Estimates, from a fitted model

# ML-estimated band gap [electronvolts]; ML-estimated volume per atom V₀ [Å³/atom]; ML-estimated Debye temperature θ_D [K]
ScPSe$_{3}$S, 1.73 24 216
AsPOCl8 (Pnma), 3.31 26 160
potassium bismuth bromide (K$_{3}$Bi$_{2}$Br$_{9}$), 2.63 36 132
rubidium cobalt oxide (RbCo$_{5}$O$_{8}$), 1.21 11.2 422
lanthanum lutetium iron oxide (La$_{0.98}$Lu$_{0.02}$FeO$_{3}$), 2.10 12.1 465
Ba$_{4.77}$Te$_{2.8}$S$_{1.2}$, 2.48 39 174
LiCdPS4, 3.31 22 262
indium gallium phosphide (In$_{0.99}$Ga$_{0.01}$P), 1.39 25 304